Surrogate-model predictions

We ran ML-r2SCAN+rVV10 on hexagonal NdGa2(10-12) on a cubic TbHg(100) substrate and found that its work of separation is 2.76 J/m².
We ran ML-r2SCAN+rVV10 on cubic PtAl(100) on a monoclinic HZO(001) [ferroelectric hafnia (100)] substrate (remark: this method failed a lab check: work of separation) and found that its work of separation is 1.84 J/m².
We ran ML-r2SCAN+rVV10 on 6H silicon carbide (0001)A on a tetragonal rubidium tetrafluoroaluminate (100) substrate and found that its work of separation is 1.05 J/m².
We ran ML-r2SCAN+rVV10 on a film of palladium(111) on lithium oxide (110) (antifluorite structure) (remark: this method failed a lab check: a work of adhesion's change between two substrates) and found that its work of separation is 1.39 J/m².
We ran ML-r2SCAN+rVV10 on rhombohedral iridium trifluoride (0001) on a tetragonal SrAu2O4(110) substrate and found that its work of separation is 2.16 J/m².
When trigonal silicon ditelluride (0001) on a tetragonal molybdenum dioxide (101) substrate is calculated with ML-r2SCAN+rVV10, the work of separation is 0.84 J/m².
When tetragonal diiron boride (001) on a cubic V3Sb(100) substrate is calculated with ML-r2SCAN+rVV10, the work of separation is 4.95 J/m².
We ran ML-r2SCAN+rVV10 on face-centered cubic rhodium(110) on a cubic lead telluride (111) substrate (remark: this method failed a lab check: work of separation) and found that its work of separation is 2.05 J/m².
When cubic Laves phase YRh2(110) on a cubic carbon(110) substrate is calculated with ML-r2SCAN+rVV10 (remark: this method failed a lab check: work of separation), the work of separation is 4.46 J/m².
When face-centered cubic gold(110) on a monoclinic yttrium niobate (010) substrate is calculated with ML-r2SCAN+rVV10 (remark: this method failed a lab check: work of separation), the work of separation is 0.57 J/m².
We ran ML-r2SCAN+rVV10 on tetragonal tantalum dioxide (110) on a face-centered cubic lead(100) substrate and found that its work of separation is 0.75 J/m².
We ran ML-r2SCAN+rVV10 on rhombohedral Pd20Te7(01-12) on an orthorhombic LaRh(001) substrate and found that its work of separation is 2.72 J/m².
When cubic SrMg(100) on a cubic perovskite rubidium germanium iodide (100) substrate is calculated with ML-r2SCAN+rVV10 (remark: this method failed a lab check: work of separation), the work of separation is 1.52 J/m².
When cubic TiIr3(110) on a P-AuBr(001) substrate is calculated with ML-r2SCAN+rVV10 (remark: this method failed a lab check: work of separation), the work of separation is 1.05 J/m².
We ran ML-r2SCAN+rVV10 on monoclinic bismuth disulfide (10-1) on an orthorhombic YCuS2(100) substrate and found that its work of separation is 1.03 J/m².
When hexagonal cobalt(0001) on a tetragonal Ta2Se(001) substrate is calculated with ML-r2SCAN+rVV10, the work of separation is 1.2 J/m².
When R-3m Bi2Te3(0001) on C2/m NiPS3(001) is calculated with ML-r2SCAN+rVV10, the work of separation is 0.26 J/m².
When 2H delafossite silver aluminate (10-10) on a tetragonal silver gallium selenide (101) substrate is calculated with ML-r2SCAN+rVV10, the work of separation is 0.79 J/m².
We ran ML-r2SCAN+rVV10 on tetragonal copper dialuminide (110) on a CaCu5-type YCo5(0001) substrate and found that its work of separation is 4.67 J/m².
We ran ML-r2SCAN+rVV10 on hexagonal SrAg5(0001) on a hexagonal BaAg5(0001) substrate and found that its work of separation is 2.08 J/m².
We ran ML-r2SCAN+rVV10 on B1 magnesium oxide (100) on a sulvanite-type copper tantalum telluride (100) substrate and found that its work of separation is 0.61 J/m².
We ran ML-r2SCAN+rVV10 on cubic gallium phosphide (110) on an orthorhombic calcium stannate (100) substrate and found that its work of separation is 1.51 J/m².
We ran ML-r2SCAN+rVV10 on CrB-type nickel monoboride (111) on a body-centered cubic molybdenum(100) substrate and found that its work of separation is 4.54 J/m².
When P-4m2 AlInP2(100) [zincblende (110)] on Pbam PbZrO3(100) is calculated with ML-r2SCAN+rVV10, the work of separation is 1.08 J/m².
We ran ML-r2SCAN+rVV10 on face-centered cubic lead(100) on a hexagonal magnesium(10-11) substrate and found that its work of separation is 1.11 J/m².
We ran ML-r2SCAN+rVV10 on P-3m1 Ag2F(10-10) on Pnma CsPbBr3(010) (remark: this method failed a lab check: work of separation) and found that its work of separation is 0.88 J/m².
We ran ML-r2SCAN+rVV10 on orthorhombic Rb2P3(001) on a P-AuBr(001) substrate and found that its work of separation is 0.45 J/m².
We ran ML-r2SCAN+rVV10 on hexagonal carbon(0001) on a trigonal SrZn2As2(0001) substrate (remark: this method failed a lab check: work of separation) and found that its work of separation is 0.33 J/m².
When Pnma Ca2Ge(001) on Pca21 HfO2(100) is calculated with ML-r2SCAN+rVV10, the work of separation is 1.23 J/m².
We ran ML-r2SCAN+rVV10 on P63/mmc WS2(0001) on R-3m KSmS2(0001) and found that its work of separation is 0.23 J/m².
We ran ML-r2SCAN+rVV10 on a film of rhenium(0001) on calcium tungstate (112) (scheelite structure) (remark: this method failed a lab check: a work of adhesion's change between two substrates) and found that its work of separation is 0.93 J/m².
When P6/mmm YB2(10-11) on P2/c ScTaO4(110) is calculated with ML-r2SCAN+rVV10 (remark: this method failed a lab check: work of separation), the work of separation is 1.39 J/m².